| Crystal | Symmetry | Case | Functional | Result |
|---|---|---|---|---|
| Tl₃SbTe₃ | R3̄, #148 | - | ML-r2SCAN+rVV10 | bulk modulus 22.6 GPa |
| SmMgSb | I4/mmm, #139 | v_{Sb}⁰ defect, Sb-rich | ML-r2SCAN+rVV10 | formation energy 3.89 eV |